Calculated results with some random noise added

| Formula | Space group | System | Functional | Remark | Result |
|---|---|---|---|---|---|
| wurtzite GaN | P63mc | diffusion of interstitial Ti, q = +3, unpaired electrons: 1 | approximate r2SCAN | - | energy barrier for migration within the (0 0 1) plane 2.03 eV |
| cubic GaAs | - | Cu–In complex (Cu(Ga)–In(Ga)) | approximate HSE06 | - | pairing energy ((Cu(Ga)-In(Ga)) (q = -2) from Cu(Ga) (q = -2) + In(Ga) (q = 0), positive = bound) 0.21 eV |
| hexagonal La2O3 | - | Al–vacancy complex (Al(La)–V(La)) | approximate HSE06 | the host may rearrange around Al_La–v_La(0); the host may rearrange around Al_La–v_La(-1); Al_La–v_La can rearrange into a lower defect | (0/-) charge transition level below the CBM 4.06 eV |
| rutile SnO2 | - | In–N complex (In(Sn)–N(O)) | approximate HSE06 | - | pairing energy ((In(Sn)-N(O)) (q = -1) from In(Sn) (q = -1) + N(O) (q = 0), positive = bound) 0.25 eV |
| ZrHfO4 | Pc | F–Y complex (F(O)–Y(Hf)), ordered arrangement of the alloy atoms | approximate HSE06 | - | pairing energy ((F(O)-Y(Hf)) (q = +1) from F(O) (q = +1) + Y(Hf) (q = 0), positive = bound) 0.51 eV |
| fcc Ni | Fm-3m | diffusion of interstitial F | approximate r2SCAN | - | 3D migration barrier 0.68 eV |
| zircon-type ZrSiO4 | I41/amd | diffusion of interstitial Ge, q = +4 | approximate HSE06 | r2SCAN's barrier changed by +0.51 eV from the smaller supercell to the larger, so it may not be converged in the cell's size | migration barrier Em in the [0 0 1] direction 0.97 eV |
| 2H-WS2 | P63/mmc | Cl–Nb complex (Cl(S)–Nb(W)) | approximate HSE06 | - | pairing energy (EF at the VBM, positive = bound) 0.75 eV |
| ordered zinc-blende SiGe | F-43m | diffusion of interstitial F, q = -1 | approximate r2SCAN | - | 3D migration barrier 1.33 eV |
| sapphire (Al2O3) | - | C–H complex (C(Al)–H(i)) | approximate HSE06 | C_Al–H_i(+2) may not be converged | (2+/0) charge transition level above the VBM 3.6 eV |
| zinc-blende ZnSe | - | Al–vacancy complex (Al(Zn)–V(Se)) | approximate HSE06 | the host may rearrange around Al_Zn–v_Se(-1) | (+/-) charge transition level above the VBM 1.93 eV |
| diamond cubic Si | - | Ge–Na complex (Ge(Si)–Na(i)) | approximate HSE06 | - | pairing energy ((Ge(Si)-Na(i)) (q = +1) from Ge(Si) (q = 0) + Na(i) (q = +1), positive = bound) 0.08 eV |
| β-Ga2O3 | C2/m | C–Ca complex (C(O)–Ca(Ga)) | approximate HSE06 | - | (0/2-) charge transition level above the VBM 3.26 eV |
| bixbyite In2O3 | Ia-3 | C on O's site next to Sn on In's site | approximate HSE06 | C_O–Sn_In(+5) may not be converged; the host may rearrange around C_O(+4) | pairing energy ((C(O)-Sn(In)) (q = +5) from C(O) (q = +4) + Sn(In) (q = +1), positive = bound) -0.67 eV |
| monoclinic HfO2 | - | Si–Cu complex (Si(Hf)–Cu(i)) | approximate HSE06 | - | pairing energy ((Si(Hf)-Cu(i)) (q = +1) from Si(Hf) (q = 0) + Cu(i) (q = +1), positive = bound) 1.08 eV |
| Ge-I | - | Ga–S complex (Ga(Ge)–S(Ge)) | approximate HSE06 | - | pairing energy ((Ga(Ge)-S(Ge)) (q = +1) from Ga(Ge) (q = -1) + S(Ge) (q = +2), positive = bound) 0.93 eV |